Values estimated by a neural network for real and hypothetical materials (not simulated directly):

When monoclinic Cs6Al12In7As21 (space group P2_1, no. 4) (temperature: 300) is calculated with ML-r2SCAN, the average lattice thermal conductivity κL at 300 K without isotope scattering (Boltzmann transport equation, r2SCAN) is 1.8 W/(m·K).
We ran ML-r2SCAN on orthorhombic EuNiSi2 (space group Cmcm, no. 63) and found that its free-carrier plasma frequency is 3.2 eV.
When ScPt(110) on top of Co2MnSn(111) is calculated with ML-r²SCAN+rVV10 (remark: this method failed a lab check), the work of interfacial separation is 3.6 J/m².
When monolayer GaTe on ZrSiS is calculated with ML-r²SCAN+rVV10 with HSE06 band edges (remark: this method failed a lab check), the Schottky barrier to the conduction band is 1.2 eV.
We ran ML-r²SCAN with hybrid band edges on a film of a-Be0.9Ti0.1O1.1 on 1L MoTe2 (remark: a learned potential made the glass; this method failed a lab check) and found that its electron barrier height is 2.1 eV.
We ran ML-r²SCAN+U+rVV10 on tetragonal Na2CoAuF12(110) (space group P4_2/mcm, no. 132) and found that its surface formation energy is 0.2 J/m².
When K2PbS2 (space group P-3m1) is calculated with ML-r2SCAN, the ΔEf is -1.1 eV/atom.
We ran ML-r2SCAN on orthorhombic Y8Mg2In (space group Immm, no. 71) and found that its free-carrier plasma frequency is 1.9 eV.
We ran ML-r2SCAN on crystalline Al3Pd/a-ZrO2, with 7 O/nm² at the interface (remark: a learned potential made the glass; this method failed a lab check) and found that its gate electrode EWF is 3.5 eV.
When monoclinic Ba2Ca3Zn2 (space group C2/m, no. 12) is calculated with ML-r2SCAN, the free-carrier plasma frequency is 2.3 eV.
We ran ML-r2SCAN on Y solute in hcp Co at 600 K and found that its grain boundary segregation free energy is -1.4 eV.
When 1L WSSe (Se side down) in contact with IrTe2 is calculated with ML-r²SCAN+rVV10, the unrelaxed work of separation W_sep is 0.3 J/m².
When Be and Co on each other's sites in Co2Be3Si (space group P4mm) (charge: 0) is calculated with ML-r2SCAN, the swap energy ΔE_swap for two nearby atoms is 0.8 eV.
We ran ML-HSE06 on MgHfSb2O8 (space group C2/c) (remark: without LO-TO splitting) and found that its ω_max(Γ) is 810 cm⁻¹.
We ran ML-RPBE on orthorhombic ZnIn2HfN4(111) (space group Pmn2_1, no. 31) and found that its Ead of H using RPBE is -1.0 eV.
When PdSb/InGaP2(001) is calculated with ML-r²SCAN with HSE06 band edges (remark: this method failed a lab check), the Schottky barrier to the conduction band is 1.0 eV.
We ran ML-r2SCAN on the (01-15) surface of ErGd3O6 (space group R-3) (remark: 4f levels left out) and found that its ionization energy is 4.6 eV.
We ran ML-r²SCAN+rVV10 on the Rh(001)/wurtzite-structured ZnO(10−10) interface (remark: this method failed a lab check) and found that its work of separation (WoS) is 2.1 J/m².
When monolayer MoSe2 on Pb(100) is calculated with ML-r²SCAN+rVV10, the unrelaxed work of separation W_sep is 0.4 J/m².
When amorphous Al38Ag4Sb11Te47 (at.%) is calculated with ML-r²SCAN+rVV10 (remark: a learned potential made the glass), the Young's modulus is 37 GPa.
We ran ML-r2SCAN on tetragonal SnGeSi2 (space group I-42d, no. 122) and found that its hole effective mass mp* is 0.25 m_e.
We ran ML-r2SCAN on platinum in cobalt at 450 K and found that its grain boundary segregation free energy is -0.3 eV.
We ran ML-r²SCAN+U+rVV10 on TiW2O6 (space group Pbcn) and found that its CBM effective mass is 2.2 m_e.
We ran ML-r2SCAN on tetragonal NiPt2Au(101) (space group P4/mmm, no. 123) and found that its electron work function is 5.1 eV.
We ran ML-r2SCAN on Sr2LuF7 (space group Pm) and found that its low-frequency dielectric constant is 9.
We ran ML-r2SCAN on Ag3Ru/a-HfO2 (remark: a learned potential made the glass; this method failed a lab check) and found that its gate electrode EWF is 4.1 eV.
We ran ML-r²SCAN+rVV10 with HSE06 band edges on the Al3Sc(111)/β-YF3-structured YF3(001) interface and found that its Schottky barrier to the conduction band is 3.5 eV.
When monoclinic Pr2RuO6 (space group C2/c, no. 15) is calculated with ML-r2SCAN, the CBM effective mass is 12 m_e.
We ran ML-r2SCAN on AuSF (space group Pbcm) and found that its hole effective mass mp* is 1.1 m_e.
When amorphous Si89Nb11 oxynitride with 8% N is calculated with ML-HSE06 (remark: a learned potential made the glass), the estimated bandgap energy with band tails included is 3.9 eV.
When a Cd antisite on the O site in monoclinic V2Cd4O9 (space group P2_1/c, no. 14) is calculated with ML-HSE06 (remark: further charges may be stable), the transition level ε(0/-) measured from the VBM is 3.1 eV.
When the Sr(111)/orthorhombic perovskite-structured LaScO3(010) interface is calculated with ML-r²SCAN+rVV10 (remark: this method failed a lab check), the work of separation (WoS) is 1.9 J/m².